Read every value below as a machine-learned estimate of what the stated method would give, not as a calculation or measurement. Some random noise has been added.

If ML-predicted HSE06 is used for a substitutional Re atom directly beside Sb at a site normally held by Ge in Ge (Fd-3m), the resulting binding energy (energy released when two neutral defects form a neutral pair) is about 1.05 eV.
For reference, the ML-predicted r2SCAN best-site segregation energy for a single Hf interstitial at the interface of Zr3Si2 (U3Si2 type) on Ge(111) (remark: an idealized interface) is -3.15 eV.
For NaCl(110) (rock salt structure) coated with Au(001), with a sheet density of 3.8e14 O atoms per cm² at the boundary (remark: this method failed a lab check: a work of adhesion's change between two substrates), we find the ML-predicted r2SCAN+rVV10 relaxed work of separation (impurity left on the energetically preferred surface) to be about 0.4 J/m2.
In the case of an interstitial Hf atom at the plane of contact between Ni (fcc) and SiGe(110) (remark: an idealized interface), the segregation energy (best interface site versus semiconductor bulk, negative values favour pile-up) from ML-predicted r2SCAN is about -3.4 eV.
Method: ML-predicted r2SCAN; property: bulk-to-interface segregation energy; structure: an interface between Ru2Si and SiGe(001) containing P on a host lattice site (remark: an idealized interface); value: about -1.40 eV.
Going by ML-predicted HSE06, the pair binding strength (energy by which the neutral pair lies below its separate neutral constituents) for the product of one Mn atom in an interstitial position falling into the Si monovacancy in SiGe, ordered as zinc blende (the real alloy is random) should be 2.9 eV.
Next is Al on a host lattice site at the Si(001) face beneath a layer of Ni (remark: an idealized interface), where ML-predicted r2SCAN puts the bulk-to-interface segregation energy at about -1.7 eV.
For the binding energy (cost of moving the two defects far apart, all species neutral) for a defect pair in Si with interstitial Zr next to the Nb interstitial, the ML-predicted HSE06 value is 1.3 eV.
With ML-predicted r2SCAN, the interfacial work of separation for the Cu(111)/RuO2(100) (rutile structure) junction incorporating N at 11.7 atoms per nm² (remark: not checked against measurements) is 0.08 J/m2.
The entry for the interface between Al(111) and Zr-ended aluminium diboride-type ZrB2(0001) containing Al at an areal density of 4.9 nm^-2 (remark: this method has passed no lab check, and failed one on pairs that react) records the ML-predicted r2SCAN+rVV10 work of separation after relaxation as 2.7 J/m2.
Property: impurity-modified work of separation; system: Sn(100) on Mo-ended CuAl2-type Mo2B(001) with 3.8 atoms/nm² of O between them (remark: not checked against measurements); ML-predicted r2SCAN value: about 1.32 J/m2.
According to ML-predicted HSE06, the binding energy (neutral pair relative to its separate neutral parts, positive if bound) for Al on the Sr sublattice adjacent to Cr at a site normally held by Sr in tetragonal SrTiO3 equals 0.7 eV.
